Surrogate-model predictions for real and hypothetical materials:

compound, space group, system, functional, result
orthorhombic BaCaMnSe3, "Pnma, #62", -, ML-HSE06, estimated band gap E_g 2.6 eV
Ba2Al3Te, Pmm2, (110) surface, ML-r²SCAN, surface energy 0.6 J/m²
NbN(100)–1L PdS2 interface, -, -, ML-r2SCAN+rVV10, energy per unit area to separate the interface into unrelaxed slabs 2.5 J/m²
tetragonal LiNi4Cu7(110), "P4mm, #99", -, an ML model of the study of adsorption in HSE06+D4 (starting from r2SCAN's structures), HSE06+D4 adsorption energy of hydrogen -0.8 eV
tetragonal Hf3Pt4Tl4, "I-42m, #121", -, ML-HSE06, estimated band gap E_g 0.2 eV
TiS2–1L WSi2N4 interface, -, -, ML-r2SCAN+rVV10, energy per unit area to separate the interface into unrelaxed slabs 0.3 J/m²
trigonal InAl2P3, "P3m1, #156", -, ML-r²SCAN, ε_elec from r2SCAN 8.0
F-43m ScPtSb(110)/Fd-3m Si(100) heterostructure, -, -, ML-r2SCAN+rVV10 with HSE06 band edges, hole barrier from ScPtSb into Si 0.6 eV